## bcc Ta, dilute Mo solute
ML-r2SCAN meta-GGA results
enthalpy of dissolution of the solute from its elemental form: -0.34 eV